# Learned estimates of DFT results for known or invented materials

| Formula | Symmetry | Functional | Universal anisotropy index |
|---|---|---|---|
| Ba2SrB18 | P4/mmm | ML-r2SCAN | 0.52 |
| Pd7Ga2O10 | P2/m | ML-r2SCAN | 1.00 |
| Y2SbAsO6 | C2/m | ML-r2SCAN | 2.9 |
| TiMo2Sn | Ama2 | ML-r2SCAN | 0.226 |
| Zr2VCo2 | Immm | ML-r2SCAN | 0.70 |
| Zr12CoCu3Sb4Ru2 | Cm | ML-r2SCAN | 0.262 |
| Ca6Sc2N | Fm-3m | ML-r2SCAN | 3.3 |
| Li3CuS2 | I41/a | ML-r2SCAN | 0.43 |